Surrogate-model predictions

## cubic Fe3O4(111) covered by cubic NbO(100)
surrogate r2SCAN+rVV10 results
W_sep: 2.77 J/m²

## tetragonal AlInAs2(100) [zincblende (110)] covered by monoclinic Ba2ZnO3(010)
surrogate r2SCAN+rVV10 results
W_sep: 0.51 J/m²

## Os(0001) on diamond-type C(111)
surrogate r2SCAN+rVV10 results
remark: this method failed its lab check
W_sep: 2.68 J/m²

## rock-salt TbTe(100) covered by orthorhombic Cr3C2(101)
surrogate r2SCAN+rVV10 results
W_sep: 2.18 J/m²

## P4/mmm CoPt(001) on P63/mmc Ru(10-10)
surrogate r2SCAN+rVV10 results
W_sep: 5.13 J/m²

## cubic MgTe2(110) covered by cubic GaAs(110)
surrogate r2SCAN+rVV10 results
W_sep: 0.77 J/m²

## Fm-3m Mg2Si(110) on P42/nmc ZrO2(100)
surrogate r2SCAN+rVV10 results
W_sep: 1.39 J/m²

## tetragonal Si3Ge(112) [diamond structure (110)] covered by bcc W(110)
surrogate r2SCAN+rVV10 results
remark: this method failed a lab check: work of separation
W_sep: 4 J/m²